Machine-learning estimates, not calculations

| Compound | Functional | Remark | Ideal work of separation [J/m^2] |
|---|---|---|---|
| AgScSe$_{2}$ (10-12) [P-3m1] with a zirconium monotelluride (11-20) [P-6m2] overlayer | ML-predicted r2SCAN+rVV10 | this method failed a lab check: work of separation | 1.16 |
| palladium silicide (0001) [P-62m] with a trichromium silicide (111) [Pm-3n] overlayer | ML-predicted r2SCAN+rVV10 | - | 4.92 |
| Fm-3m Ag(100) on Pm-3m TiIr3(111) | ML-predicted r2SCAN+rVV10 | - | 2.89 |
| Pm-3m PrB6(111) on Fm-3m RbH(100) | ML-predicted r2SCAN+rVV10 | this method failed a lab check: work of separation | 0.52 |